ML-HSE06 gives F3NpBr6 (space group Cc) a predicted VBM–CBM gap of 1.44 eV. ML-HSE06 gives Ag1 La2 S4 (space group P2₁/c) a predicted VBM–CBM gap of 2.58 eV. ML-HSE06 predicts that Mg2Sn4OF10 (space group Cmc21) has a predicted VBM–CBM gap of 4.32 eV. ML-HSE06 predicts that SrCuVTe3 (space group P21/m) has a predicted VBM–CBM gap of 0.00 eV. ML-HSE06 gives Cs2 F5 Tl3 (space group C2/m) a predicted VBM–CBM gap of 3.84 eV. ML-HSE06 predicts that RbK2PO4 (space group I-42m) has a predicted VBM–CBM gap of 5.83 eV. ML-HSE06 predicts that Ti16FeIr7Rh8 (space group P4/mmm) has a predicted VBM–CBM gap of 0.00 eV. ML-HSE06 gives Mo1 O10 Rb2 Te2 (space group P-4) a predicted VBM–CBM gap of 3.66 eV. ML-HSE06 gives Pd1 Rb2 S1 Te1 (space group P-1) a predicted VBM–CBM gap of 1.59 eV. ML-HSE06 predicts that SrPb2TeSe2 (space group C222) has a predicted VBM–CBM gap of 1.54 eV. ML-HSE06 predicts that As1 Cu1 S3 Si3 Zn1 (space group Pmc2₁) has a predicted VBM–CBM gap of 1.59 eV. ML-HSE06 gives La4Ir6O19 (space group I23) a predicted VBM–CBM gap of 0.04 eV. ML-HSE06 predicts that Ag3 Cd3 Fr3 O8 Pb1 (space group C2/m) has a predicted VBM–CBM gap of 1.77 eV. ML-HSE06 gives Ag1 Nb1 O3 (space group Fd-3m) a predicted VBM–CBM gap of 3.07 eV. ML-HSE06 gives Bi16 Ca7 Cu1 O48 (space group C2/m) a predicted VBM–CBM gap of 1.67 eV. ML-HSE06 gives C₇H₁₉CoN₁₂ (space group P-1) a predicted VBM–CBM gap of 4.13 eV. ML-HSE06 predicts that Al1 Fe1 O6 Sc2 (space group P-6m2) has a predicted VBM–CBM gap of 3.28 eV. ML-HSE06 gives Na2Se2O5 (space group C2/c) a predicted VBM–CBM gap of 4.96 eV. ML-G0W0 with spin-orbit coupling gives Na2SnBrCl3 (space group Imm2) a predicted VBM–CBM gap of 2.75 eV. ML-HSE06 gives YbZrS3 (space group R-3) a predicted VBM–CBM gap of 0.91 eV. ML-HSE06 gives Ba1 Co2 Ga9 (space group P-42m) a predicted VBM–CBM gap of 0.00 eV. ML-HSE06 gives As3 Ba8 Cl4 P1 (space group R-3m) a predicted VBM–CBM gap of 1.67 eV. ML-HSE06 predicts that Ge5 Ti2 W3 (space group P4/mmm) has a predicted VBM–CBM gap of 0.00 eV. ML-DD-r2SCANH with spin-orbit coupling gives O8 S3 Zn3 Zr4 (space group Cm) a predicted VBM–CBM gap of 3.81 eV. ML-evGW0 predicts that Hf1 Se3 Zn1 (space group R3c) has a predicted VBM–CBM gap of 2.09 eV. ML-HSE06 gives As2 Ge1 K10 P2 Sb2 Sn1 (space group Cmcm) a predicted VBM–CBM gap of 1.16 eV. ML-HSE06 predicts that Ag7 As1 Ru2 Sc8 Y1 (space group I4₁md) has a predicted VBM–CBM gap of 0.00 eV. ML-HSE06 gives Ce3 Ge3 O17 Ta2 (space group C2/c) a predicted VBM–CBM gap of 3.43 eV. ML-HSE06 gives P3 Rb1 Th2 (space group P-3m1) a predicted VBM–CBM gap of 1.49 eV. ML-HSE06 predicts that Cs2RbIrO6 (space group Fm-3m) has a predicted VBM–CBM gap of 1.52 eV. ML-HSE06 predicts that Ag2 Bi1 Te3 (space group P-3m1) has a predicted VBM–CBM gap of 0.00 eV. ML-HSE06+D3 gives Ag2 As1 S4 Zn1 (space group P-1) a predicted VBM–CBM gap of 1.71 eV.